These calculated values have been blurred a little, so none is exact

With approximate r2SCAN, we obtain for the Ru_Ni–V_Ni complex in orthorhombic NiSi an activation energy for migration (along [1 0 0]) of 3.22 eV.

Calculations on vacancy-assisted O on Si sites (with V_Si) in charge state 0 in Si (diamond-cubic, unpaired electrons: 2) with approximate r2SCAN (remark: If the spin changes on the way, to 0 unpaired electrons, the barrier in r2SCAN could be as low as 1.97 eV; If the spin changes on the way, to 0 unpaired electrons, the barrier in HSE06 could be as low as 2.16 eV; In r2SCAN, in the smaller cell, this record's own spin lies at only 1.89 eV at the highest saddle of the path with 0 unpaired electrons) yield a migration enthalpy (in all three dimensions) of 2.51 eV.

Calculations on interstitial Zr in charge state +4 in BeO (wurtzite) with approximate r2SCAN (remark: In r2SCAN a form with the displaced host atom further from the guest, or the host further rearranged, lies up to 0.1 eV below the lowest compact form) yield a migration energy (in all three dimensions) of 1.82 eV.

With approximate HSE06, we obtain for As atom at an interstitial site, q = +5 in rutile TiO2 (remark: The test that the top is a first-order saddle didn't settle) a rate-limiting migration barrier (along [0 0 1]) of 0.36 eV.